Learned estimates of DFT results for known or invented materials (not simulated directly)

ML-GGA-PBEsol run on Mg2IrAu3 [#166], (21-31) surface finished: work function φ = 4.38 eV
ML-r²SCAN run on Ta6W5Ir [#71], (010) surface finished: work function φ = 4.76 eV
ML-r²SCAN run on Sc10In4O3 [#139], (001) surface finished: work function φ = 3.24 eV
ML-r²SCAN run on Ba3B14 [#123], (101) surface finished: work function φ = 3.39 eV
ML-r²SCAN run on Mg3Mn2Si4Ir2 [#62], (210) surface finished: work function φ = 4.17 eV
ML-r²SCAN+rVV10 run on LaNiTe2 [Cmcm], (001) surface finished: work function φ = 4.12 eV
ML-r²SCAN run on La3Au4 [R-3], (3-2-12) surface finished: work function φ = 3.03 eV
ML-r²SCAN run on YMg2Al2 [#139], (301) surface finished: work function φ = 3.88 eV
ML-r²SCAN run on Ti6WO3 [#194], (11-24) surface finished: work function φ = 3.55 eV
ML-r²SCAN run on TaTi3N4 [Cm], (11-2) surface finished: work function φ = 2.79 eV
ML-r²SCAN+rVV10 run on Ta2WO7 [#14], (010) surface finished: work function φ = 4.69 eV
ML-r²SCAN+rVV10 run on Sc8C3N [#166], (01-15) surface finished: work function φ = 3.23 eV